Surrogate-model predictions

Mo2N(101) [I41/amd] grown on Ti2C(100) [Fd-3m] was studied in ML-r2SCAN+rVV10, where its work of separation equals 4.28 J/m². Within ML-r2SCAN+rVV10, Sn(110) [I41/amd] grown on CuAlO2(11-20) [R-3m] (remark: this method failed a lab check: work of separation) is found to have a work of separation of 0.88 J/m². TaSi2(0001) [P6422] grown on La4Ti3O12(0001) [R-3] was studied in ML-r2SCAN+rVV10 (remark: this method failed a lab check: work of separation), where its work of separation equals 1.27 J/m². Within ML-r2SCAN+rVV10, Hf5Si3(0001) [P63/mcm] grown on Na2S(111) [Fm-3m] (remark: this method failed a lab check: work of separation) is found to have a work of separation of 1.47 J/m². P6/mmm NdGa2(10-11) on R-3m Sb2Te3(0001) was studied in ML-r2SCAN+rVV10 (remark: this method failed a lab check: work of separation), where its work of separation equals 0.88 J/m². Within ML-r2SCAN+rVV10, Au(110) [Fm-3m] grown on Sr3SiO(100) [Pnma] (remark: this method failed a lab check: work of separation) is found to have a work of separation of 2.41 J/m². P212121 BeO2H2(011) on Fm-3m SnF3(100) was studied in ML-r2SCAN+rVV10, where its work of separation equals 0.64 J/m². YSi(010) [Cmcm] grown on Sr2Ta2O7(010) [Cmcm] was studied in ML-r2SCAN+rVV10 (remark: this method failed a lab check: work of separation), where its work of separation equals 1.51 J/m². the La(111)–Sn-terminated 211 MAX-type Ti2SnC(0001) interface was studied in ML-r2SCAN+rVV10 (remark: this method has passed no lab check, and failed one on pairs that react), where its work of separation equals 2.67 J/m². W(100) [Im-3m] grown on InBr(010) [Cmcm] was studied in ML-r2SCAN+rVV10 (remark: this method failed a lab check: work of separation), where its work of separation equals 1.56 J/m². Within ML-r2SCAN+rVV10, F-43m AlP(110) on R-3m Bi2Te2Se(0001) is found to have a work of separation of 0.29 J/m². Within ML-r2SCAN+rVV10, Sb2Se3(100) [Pnma] grown on TaON(100) [P21/c] is found to have a work of separation of 0.34 J/m².